Approximate values: calculated results with some random noise added.

Our approximate r²SCAN estimate of the energy relative to the main interface site (in place of Ge, in the first atomic layer of Ge) for a substitutional Sb impurity (Ge or Si site) at the Ge-on-Si(110) interface (1.59×10¹⁴ per cm²) is 0.01 eV.
For Ca on Al's site next to Ca on Al's site in wurtzite AlN (P63mc), we find the approximate r²SCAN transition level above valence band (+1/0) to be about -0.21 eV.
What does approximate r²SCAN give for the segregation energy (from the interior of Si0.5Ge0.5) of O in an interfacial interstitial site of the Si0.5Ge0.5/Si(110) heterostructure (0.6×10¹⁴ per cm²) (remark: the alloy is an ordered stand-in)? about 0.04 eV.
Approximate r2SCAN (VASP, on a learned potential's structure, cutoff ev: 450, mesh ang: 32) predicts the segregation energy per defect for a Σ9(221) grain boundary in Cu with C in hole 1 and O for its roomy atom to be about -0.70 eV.
For Ga for Ge in plane 1 (site 1, with 1 Ti and 4 Ge as neighbours) at a contact of amorphous Ti0.50Ge0.50 on Ge, sample 1, approximate r2SCAN (VASP, relaxed) gives the segregation energy from the bulk as about -0.05 eV.
The binding energy (positive if they attract) (In_Hf(-1) + Mg_Hf(+1) → In_Hf–Mg_Hf(0)) that approximate HSE assigns to the In_Hf–Mg_Hf center in m-HfO2 (remark: the host may rearrange around In_Hf–Mg_Hf(0); the host may rearrange around Mg_Hf(+1)) is 1.09 eV.
At the approximate r²SCAN level, the transition level above valence band (+2/+1) for the Cl_Se–Re_W center in 2H-WSe2 is about -0.9 eV.
Here the migration barrier (in all three dimensions) for the rhenium–vacancy pair moving on the tantalum sublattice in rock-salt TaC (Fm-3m, #225) (remark: The lowest form has the vacancy as far from the guest as the definition allows, so they may repel, and be kept together only by the definition) is given by approximate r²SCAN as about 4.12 eV.
Going by approximate PBE0, the binding energy (positive if they attract) (N_O(0) + Li_i(+1) → N_O–Li_i(+1)) for the N_O–Li_i center in low quartz (SiO2) should be 0.42 eV.
In the case of In-doped hcp-Co at 600 K, the segregation energy at the deepest site from approximate r²SCAN is about -0.8 eV.
